{"formula": "silicon nitride (Si₃N₄)", "sg": "P6₃/m, hexagonal", "case": "native Si interstitial", "xc": "ML-hybrid DFT (HSE06)", "remark": "further charges may be stable", "(+/0) charge transition level above the VBM [eV]": 3.83}
{"formula": "LiBaAs", "sg": "P-6m2", "case": "Mg on Li's site", "xc": "ML-hybrid DFT (HSE06)", "remark": "further charges may be stable", "(+/0) charge transition level above the VBM [eV]": 1.06}
{"formula": "MgTaGa₂Ag₇S₁₀", "sg": "Pc, monoclinic", "case": "S-on-Ag antisite defect", "xc": "ML-DD-RSH-CAM", "remark": "further charges may be stable", "(+/0) charge transition level above the VBM [eV]": 0.77}
{"formula": "TeSe2", "sg": "R-3m", "case": "interstitial H", "xc": "ML-hybrid DFT (HSE06)", "remark": "further charges may be stable", "(+/0) charge transition level above the VBM [eV]": 0.37}
{"formula": "Cd₂GeSiP₄", "sg": "I-4, tetragonal", "case": "Nb-for-Si substitution", "xc": "ML-DD-RSH-CAM", "remark": "further charges may be stable", "(+/0) charge transition level above the VBM [eV]": 0.65}
{"formula": "Sr₂In₂O₅", "sg": "C2/m, monoclinic", "case": "Sm-for-Sr substitution", "xc": "ML-r2SCAN with HSE06 band edges", "remark": "further charges may be stable; 4f levels left out", "(+/0) charge transition level above the VBM [eV]": 3.02}
{"formula": "ZnSc2O4", "sg": "Fd-3m", "case": "Al on Zn's site", "xc": "ML-r2SCAN with HSE06 band edges", "remark": "further charges may be stable", "(+/0) charge transition level above the VBM [eV]": 4.84}
{"formula": "magnesium orthotellurate (Mg₃TeO₆)", "sg": "R-3, rhombohedral", "case": "Ba-for-Te substitution", "xc": "ML-hybrid DFT (HSE06)", "remark": "further charges may be stable", "(+/0) charge transition level above the VBM [eV]": 1.28}